# Neural-network predictions for known or invented materials (not simulated directly)

tetragonal NiLaCrO₄ (I4mm) by ML-r²SCAN+U and HSE06 → elastic modulus c66 95.0 GPa
orthorhombic La₁₃Y₁₂Ga₃O₄₂ (Aem2) by ML-r2SCAN meta-GGA → elastic modulus c66 60.2 GPa
orthorhombic Nd₂Co₂ZnC (Immm) by ML-r2SCAN meta-GGA → elastic modulus c66 40.1 GPa
monoclinic K₂Cr₃H₂F₆ (P2₁/c) by ML-r²SCAN+U → elastic modulus c66 19.1 GPa
YLa2HfAs4 (P2/m) by ML-r2SCAN meta-GGA → elastic modulus c66 56.2 GPa
tetragonal Co₅Rh₆Si (P4/mmm) by ML-r2SCAN meta-GGA → elastic modulus c66 75.1 GPa
tetragonal TmB₂C₂ (P4/mbm) by ML-r2SCAN meta-GGA → elastic modulus c66 196.9 GPa
orthorhombic BaCa₄Rh₂ (Ima2) by ML-r2SCAN meta-GGA → elastic modulus c66 15.0 GPa
orthorhombic BaScAgS₃ (Cmcm) by ML-r2SCAN meta-GGA → elastic modulus c66 39.3 GPa
monoclinic Ta₂NiS₆ (P2₁/m) by ML-r²SCAN+rVV10 → elastic modulus c66 16.7 GPa
orthorhombic zinc diarsenide (Pna2₁) by ML-r2SCAN meta-GGA → elastic modulus c66 36.9 GPa
monoclinic Hf₉V₃Co₄Ru₈ (P2/m) by ML-r2SCAN meta-GGA → elastic modulus c66 96.3 GPa